Machine-learning estimates, not calculations

compound & theory & remark & work of separation [J/m²] \\
\hline
cubic Ir(110) deposited on foordite SnNb2O6(11-1) & estimated r²SCAN+rVV10 & this method failed a lab check: work of separation & 1.71 \\
cubic InP(100) deposited on cubic CoCr2O4(100) & estimated r²SCAN+rVV10 & - & 2.35 \\
P63/mmc Mg(0001) on Fm-3m LiI(111) & estimated r²SCAN+rVV10 & this method failed a lab check: work of separation & 0.24 \\
B2 PrCd(111) deposited on hexagonal Pr(0001) & estimated r²SCAN+rVV10 & - & 1.79 \\
cubic Laves phase YRh2(111) deposited on trigonal TiSe2(0001) & estimated r²SCAN+rVV10 & - & 2.2 \\
rhombohedral Sb2TeSe2(0001) deposited on orthorhombic Y3GaO6(110) & estimated r²SCAN+rVV10 & - & 0.42 \\
B32 LiGa(100) deposited on pyrite-type PtAs2(100) & estimated r²SCAN+rVV10 & this method failed a lab check: work of separation & 1.8 \\
tetragonal TaP(001) deposited on rhombohedral SrCN2(01-12) & estimated r²SCAN+rVV10 & this method failed a lab check: work of separation & 1.58 \\
hexagonal MoP(10-11) deposited on tetragonal Mo3B2(201) & estimated r²SCAN+rVV10 & - & 3.91 \\
monoclinic Nb2Se(100) deposited on tetragonal WSi2(101) & estimated r²SCAN+rVV10 & - & 2.21 \\
C49 ZrSi2(010) deposited on B1 CdO(100) & estimated r²SCAN+rVV10 & this method failed a lab check: work of separation & 2.67 \\
P63/mmc Co(10-10) on C2/m Nb6C5(11-1) & estimated r²SCAN+rVV10 & - & 3.35 \\
Chevrel-phase Mo3Te4(01-12) deposited on β-Co(110) & estimated r²SCAN+rVV10 & - & 1.9 \\
orthorhombic MoO3(100) deposited on cubic Li2Te(111) & estimated r²SCAN+rVV10 & - & 0.65 \\
P63/mmc Co(0001) on R-3 BiI3(0001) & estimated r²SCAN+rVV10 & this method failed a lab check: work of separation & 0.86 \\
face-centered cubic Au(110) deposited on hexagonal Cr2AlC(10-10) & estimated r²SCAN+rVV10 & - & 2.17 \\
cubic SrPd2(111) deposited on cubic SrCl2(110) & estimated r²SCAN+rVV10 & this method failed a lab check: work of separation & 0.75 \\
I4/mmm TaNi2(001) on P-31c Ti6O(10-10) & estimated r²SCAN+rVV10 & - & 4.71 \\
cubic TiRu(110) deposited on hexagonal AlB2(10-12) & estimated r²SCAN+rVV10 & - & 4.21 \\
cubic YZn(110) deposited on γ-Li3PO4(100) & estimated r²SCAN+rVV10 & this method failed a lab check: work of separation & 1.23 \\
R-3m PdCoO2(01-15) on Pm-3n V3Si(110) & estimated r²SCAN+rVV10 & - & 4.98 \\
Fm-3m PrH2(111) on Fm-3m LiH(100) & estimated r²SCAN+rVV10 & this method failed a lab check: work of separation & 0.41 \\
I4/mmm NbGa3(001) on I4/mmm BaO2(001) & estimated r²SCAN+rVV10 & this method failed a lab check: work of separation & 3.6 \\
film of Cu3Au(111) on MoN(10−11) & estimated r²SCAN+rVV10 & this method has passed no lab check, and failed one on pairs that react & 2.76 \\
P63/mmc Hf(0001) on P6/mmm NdGa2(0001) & estimated r²SCAN+rVV10 & - & 3.28 \\
Pnma YScO3(001) on Fm-3m Rb2Se(110) & estimated r²SCAN+rVV10 & - & 0.88 \\
Pt3Sn(111) on Sc-ended ScB2(11−21) (aluminium diboride structure) & estimated r²SCAN+rVV10 & this method has passed no lab check, and failed one on pairs that react & 3.42 \\
P63/mmc C(0001) on Im-3m Mo(110) & estimated r²SCAN+rVV10 & - & 1.4 \\
half-Heusler DyNiSb(100) deposited on cubic CsBr(110) & estimated r²SCAN+rVV10 & - & 0.67 \\
cubic ZnTe(111)B deposited on trigonal CaCd2P2(0001) & estimated r²SCAN+rVV10 & - & 0.63 \\
hexagonal TaB2(10-12) deposited on thortveitite-type In2Si2O7(010) & estimated r²SCAN+rVV10 & this method failed a lab check: work of separation & 2.98 \\
Fm-3m ThN(100) on Pm-3m SrTiO3(100) & estimated r²SCAN+rVV10 & this method failed a lab check: work of separation & 2.19 \\